Neural-network predictions for possibly hypothetical materials (not first-principles results):

Ru<sub>0.9</sub>Tb<sub>0.1</sub>O<sub>1.95</sub>/InP heterojunction by ML-r2SCAN with hybrid band edges (remark: a learned potential made the glass; this method failed a lab check; 4f levels left out) -> electron tunneling barrier 1.03 eV
Hf<sub>x</sub>Si<sub>1−x</sub>O<sub>2</sub> (x = 0.9)/4H-SiC heterojunction by ML-r2SCAN with hybrid band edges (remark: a learned potential made the glass; this method failed a lab check) -> electron tunneling barrier 1.08 eV
Sc<sub>0.7</sub>B<sub>0.3</sub>O<sub>1.5</sub>/InGaAs<sub>2</sub> heterojunction by ML-r2SCAN with hybrid band edges, after melting in r2SCAN (remark: this method failed a lab check) -> electron tunneling barrier 3.24 eV
B<sub>0.8</sub>Al<sub>0.2</sub>O<sub>1.5</sub>/4H-SiC heterojunction by ML-r2SCAN with hybrid band edges (remark: a learned potential made the glass; this method failed a lab check) -> electron tunneling barrier 2.98 eV